Estimated by a model fitted to DFT

estimated r2SCAN+rVV10 run on BiOCl(001) [P4/nmm] deposited on ZnGa2O4(100) [Fd-3m] finished: interfacial work of separation = 0.4 J/m2
estimated r2SCAN+rVV10 run on film of Ba(110) on Na2O(110) (antifluorite structure) (remark: this method failed a lab check: a work of adhesion's change between two substrates) finished: interfacial work of separation = 0.8 J/m2